Machine-learning estimates, not calculations

crystal; theory; remark; work of separation [J/m²]
Pd3Sn(110) [Pm-3m]/CuAlS2(101) [I-42d] interface; ML-predicted r2SCAN+rVV10; this method failed a lab check: work of separation; 1.52
Ni3C(10-14) [R-3c]/Rb2Se(110) [Fm-3m] interface; ML-predicted r2SCAN+rVV10; this method failed a lab check: work of separation; 1.12
R-3m LaCuO2(01-12) on Fdd2 Ba3P4(010); ML-predicted r2SCAN+rVV10; -; 0.72
I41/amd WB(112) on R32 Ni3S2(10-11); ML-predicted r2SCAN+rVV10; -; 2.43
Pnma SrH2(100) on Pnma Cd2GeAs4(001); ML-predicted r2SCAN+rVV10; -; 0.82
P4/nmm Ta2Se(001) on Cmc21 Al4CO4(010); ML-predicted r2SCAN+rVV10; this method failed a lab check: work of separation; 0.23
TiGe2(111) [Fddd]/YCuS2(100) [Pnma] interface; ML-predicted r2SCAN+rVV10; this method failed a lab check: work of separation; 0.57
Al(100) [Fm-3m]/PtTe(0001) [R-3m] interface; ML-predicted r2SCAN+rVV10; -; 0.87
AgLaOS(001) [P4/nmm]/Ge3N4(10-10) [P31c] interface; ML-predicted r2SCAN+rVV10; -; 1.84
Fm-3m InTe(110) on Fm-3m Rb2S(110); ML-predicted r2SCAN+rVV10; this method failed a lab check: work of separation; 0.62
IrGe(011) [Pnma]/MoO2(100) [P42/mnm] interface; ML-predicted r2SCAN+rVV10; -; 0.93
P6422 TaSi2(10-10) on P63/mmc La(0001); ML-predicted r2SCAN+rVV10; -; 3.05